Machine-learning estimates, not calculations

1. α-Al2O3 (R-3c), As_O-F_i complex: ML-estimated HSE06 (remark: shallow levels aren't counted) ε(+1/0) referenced to the valence band edge 2.68 eV